Surrogate-model predictions

cubic La(100) deposited on hexagonal YGa2(0001) / ML-r2SCAN+rVV10 / ideal work of separation (W_sep): 2.89 J/m²
Im-3m Mo(111) on P63/mmc CuS(0001) / ML-r2SCAN+rVV10 / ideal work of separation (W_sep): 3.31 J/m²
Cmcm ScSi(010) on Fddd RuAl2(001) / ML-r2SCAN+rVV10 (remark: this method failed a lab check: work of separation) / ideal work of separation (W_sep): 2.41 J/m²
cubic LaNi2(110) deposited on cubic V3Sb(100) / ML-r2SCAN+rVV10 / ideal work of separation (W_sep): 3.11 J/m²
orthorhombic CoB(210) deposited on orthorhombic K2Se3(010) / ML-r2SCAN+rVV10 (remark: this method failed a lab check: work of separation) / ideal work of separation (W_sep): 1.43 J/m²
C15 YRh2(100) deposited on orthorhombic ZrSi(010) / ML-r2SCAN+rVV10 / ideal work of separation (W_sep): 3.87 J/m²
orthorhombic YGe3(010) deposited on monoclinic HfZrO4(001) [ferroelectric hafnia (100)] / ML-r2SCAN+rVV10 (remark: this method failed a lab check: work of separation) / ideal work of separation (W_sep): 1.61 J/m²
P4/nmm SrHBr(001) on P42/mnm ZnSb2O6(100) / ML-r2SCAN+rVV10 / ideal work of separation (W_sep): 0.34 J/m²
Pm-3m YMg(100) on Fd-3m YRh2(111) / ML-r2SCAN+rVV10 / ideal work of separation (W_sep): 3.12 J/m²
Ce(001) on ZrO2(101) (tetragonal zirconia structure) / ML-r2SCAN+rVV10 (remark: this method failed a lab check: a work of adhesion's change between two substrates) / separation work: 1.86 J/m²
fcc Au(100) deposited on trigonal Ti2O(10-10) / ML-r2SCAN+rVV10 / ideal work of separation (W_sep): 4.33 J/m²
hexagonal Pd2Ge(11-21) deposited on monoclinic HgCdO2(010) / ML-r2SCAN+rVV10 (remark: this method failed a lab check: work of separation) / ideal work of separation (W_sep): 1.37 J/m²
PbFCl-type LaSF(101) deposited on α-NdB3O6(10-1) / ML-r2SCAN+rVV10 / ideal work of separation (W_sep): 0.68 J/m²
hexagonal FeSn(20-21) deposited on monoclinic BaBiO3(10-1) / ML-r2SCAN+rVV10 (remark: this method failed a lab check: work of separation) / ideal work of separation (W_sep): 2.19 J/m²
NiAl(110) deposited on wurtzite-type ZnO(11−20) / ML-r2SCAN+rVV10 (remark: this method failed a lab check: a work of adhesion's change between two substrates) / separation work: 1.52 J/m²
monoclinic Ag2ZnSiO4(010) deposited on orthorhombic MgSiN2(010) / ML-r2SCAN+rVV10 / ideal work of separation (W_sep): 1.66 J/m²
Td-WTe2(001) deposited on tetragonal Th2N2Te(101) / ML-r2SCAN+rVV10 (remark: this method failed a lab check: work of separation) / ideal work of separation (W_sep): 0.56 J/m²
hexagonal NdGa2(0001) deposited on orthorhombic Cu2GeTe3(101) / ML-r2SCAN+rVV10 / ideal work of separation (W_sep): 2.28 J/m²
fcc Cu(100) deposited on monoclinic As2Te3(201) / ML-r2SCAN+rVV10 (remark: this method failed a lab check: work of separation) / ideal work of separation (W_sep): 1.4 J/m²
monoclinic Nb6C5(021) deposited on cubic Ge(110) / ML-r2SCAN+rVV10 (remark: this method failed a lab check: work of separation) / ideal work of separation (W_sep): 2.15 J/m²
Fm-3m Yb(100) on Fd-3m YIr2(100) / ML-r2SCAN+rVV10 / ideal work of separation (W_sep): 2.99 J/m²
orthorhombic Ti3B4(001) deposited on cubic MgSe2(110) / ML-r2SCAN+rVV10 (remark: this method failed a lab check: work of separation) / ideal work of separation (W_sep): 2.71 J/m²
P-3m1 Co2AlSi2(0001) on Pnnm CuSe2(010) / ML-r2SCAN+rVV10 / ideal work of separation (W_sep): 1.13 J/m²
hexagonal Ta5N6(0001) deposited on orthorhombic TcP3(100) / ML-r2SCAN+rVV10 (remark: this method failed a lab check: work of separation) / ideal work of separation (W_sep): 2.63 J/m²